Calculated results with some random noise added

| Compound | Symmetry | System | Theory | Binding energy (positive if they attract) (Fermi level at mid-gap) [eV] |
|---|---|---|---|---|
| monoclinic HfO2 | P21/c | C_O-Si_Hf pair | approximate HSE06 | 3.08 |